Surrogate-model predictions

formula & functional & remark & result \\
\hline
Ca(001)/C49-type TiSi$_{2}$(001) interface & ML-estimated r2SCAN+rVV10 & this method has passed no lab check, and failed one on pairs that react & interfacial cleavage energy 1.71 J/m^2 \\
cubic FeNi$_{3}$(111) with a monoclinic MoO$_{2}$(010) overlayer & ML-estimated r2SCAN+rVV10 & - & work of separation (WoS) 2.03 J/m^2 \\
cubic Li$_{2}$S(110) with a monoclinic Ti$_{8}$Se$_{3}$(001) overlayer & ML-estimated r2SCAN+rVV10 & this method failed a lab check: work of separation & work of separation (WoS) 0.98 J/m^2 \\
orthorhombic MoP$_{2}$(010) with a tetragonal PdHg(101) overlayer & ML-estimated r2SCAN+rVV10 & - & work of separation (WoS) 2.06 J/m^2 \\
cubic RbCl(100) with an A15 Cr$_{3}$Si(110) overlayer & ML-estimated r2SCAN+rVV10 & this method failed a lab check: work of separation & work of separation (WoS) 0.58 J/m^2 \\
Fm-3m YP(100) on Pnma NiGe(101) & ML-estimated r2SCAN+rVV10 & - & work of separation (WoS) 2.06 J/m^2 \\
orthorhombic CaSO$_{4}$(010) with an orthorhombic Ba$_{2}$ZnBi$_{2}$(010) overlayer & ML-estimated r2SCAN+rVV10 & - & work of separation (WoS) 0.63 J/m^2 \\
I4/mcm Pt3Ge(101) on C2/m Ga2O3(100) & ML-estimated r2SCAN+rVV10 & this method failed a lab check: work of separation & work of separation (WoS) 0.92 J/m^2 \\
rhombohedral RbHoS$_{2}$(0001) with a tetragonal MnPd(110) overlayer & ML-estimated r2SCAN+rVV10 & this method failed a lab check: work of separation & work of separation (WoS) 0.35 J/m^2 \\
mullite-type Bi$_{2}$Al$_{4}$O$_{9}$(100) with an orthorhombic Ca$_{2}$SnO$_{4}$(010) overlayer & ML-estimated r2SCAN+rVV10 & - & work of separation (WoS) 1.48 J/m^2 \\
orthorhombic BeSiN$_{2}$(010) with a fcc Au(111) overlayer & ML-estimated r2SCAN+rVV10 & this method failed a lab check: work of separation & work of separation (WoS) 1.2 J/m^2 \\
orthorhombic SnS(100) with an orthorhombic Sr$_{2}$PdO$_{3}$(101) overlayer & ML-estimated r2SCAN+rVV10 & - & work of separation (WoS) 0.86 J/m^2 \\
Fe(110) on HfGeO4(112) (scheelite structure) & ML-estimated r2SCAN+rVV10 & this method failed a lab check: a work of adhesion's change between two substrates & interfacial cleavage energy 2.31 J/m^2 \\
cubic YN(100) with a rhombohedral Al$_{2}$O$_{3}$(0001) overlayer & ML-estimated r2SCAN+rVV10 & - & work of separation (WoS) 1.9 J/m^2 \\
cubic LiZn(110) with a fcc Th(110) overlayer & ML-estimated r2SCAN+rVV10 & - & work of separation (WoS) 1.75 J/m^2 \\
Pm-3m SrMg(110) on I4/mcm W5Si3(110) & ML-estimated r2SCAN+rVV10 & - & work of separation (WoS) 2.3 J/m^2 \\
tetragonal NbP(001) with a tetragonal Nb$_{4}$N$_{5}$(001) overlayer & ML-estimated r2SCAN+rVV10 & - & work of separation (WoS) 3.63 J/m^2 \\
I4/mmm Pa(110) on F-43m SiC(111)A & ML-estimated r2SCAN+rVV10 & this method failed a lab check: work of separation & work of separation (WoS) 5.16 J/m^2 \\
tetragonal BaTiO$_{3}$(100) with a fcc Ni(100) overlayer & ML-estimated r2SCAN+rVV10 & this method failed a lab check: work of separation & work of separation (WoS) 2.1 J/m^2 \\
trigonal MgCl$_{2}$(0001) with a monoclinic TaTe$_{2}$(20-1) overlayer & ML-estimated r2SCAN+rVV10 & this method failed a lab check: work of separation & work of separation (WoS) 0.22 J/m^2 \\
Pm-3m MgPd(110) on F-43m TiPtSn(100) & ML-estimated r2SCAN+rVV10 & this method failed a lab check: work of separation & work of separation (WoS) 2.25 J/m^2 \\
trigonal Te(10-10) with a β′-TaRu(111) overlayer & ML-estimated r2SCAN+rVV10 & this method failed a lab check: work of separation & work of separation (WoS) 2.91 J/m^2 \\
cubic AlAs(100) with an orthorhombic SrHfO$_{3}$(101) overlayer & ML-estimated r2SCAN+rVV10 & - & work of separation (WoS) 1.99 J/m^2 \\
P21/m TiS3(001) on Ia-3 Sc2O3(110) & ML-estimated r2SCAN+rVV10 & - & work of separation (WoS) 0.59 J/m^2 \\